Output of a DFT surrogate for known or invented materials (not calculations).

At the ML-r2SCAN+rVV10 with HSE06 band edges level, monolayer MoSe2 on Rh(111) (remark: this method failed a lab check) shows an n-SBH of 0.9 eV.

At the ML-r2SCAN with HSE06 band edges level, the As_S defect in Ag6 As4 S9 in P1 (remark: further charges may be stable) shows a charge-state transition level (0/-1) referenced to the VBM of 0.5 eV.